Learned estimates of DFT results for known or invented materials (not calculations).

compound, symmetry, system, theory, remark, result
FeRhSn, P4_2/mmc, -, ML-r2SCAN, -, formation energy -0.2 eV per atom
Sr2O3, I4_1md, "neutral Sr vacancy defect, Sr-rich", ML-r²SCAN+rVV10, -, formation energy 7.0 eV
Fd-3m LaMg2(110) on Cmc21 Al4CO4(110), -, -, ML-r²SCAN+rVV10 with HSE06 band edges, this method failed a lab check, electron barrier 1.6 eV
C18H12Cl2N2O, P-1, vanadium dopant on a C site, "an ML model of the study of a defect (r²SCAN, against HSE06's band edges)", further charges may be stable, "defect's formation energy in mid-gap, under the growth that favours it 4.5 eV"
CdZnAsP, P212121, -, ML-r2SCAN, -, electronic permittivity by r2SCAN 15
NiPSe, P213, (100) surface, ML-r2SCAN, -, surface energy 0.5 J/m²
"ZrO2 with a crystalline Zr3TaC4 metal gate, with 4.5 interfacial O atoms per nm²", -, -, ML-r2SCAN, a learned potential made the glass; this method failed a lab check, effective work function 3.5 eV
K3Bi3SbPWO14, Ibca, -, ML-r2SCAN, without LO-TO splitting, highest zone-center phonon 988 cm⁻¹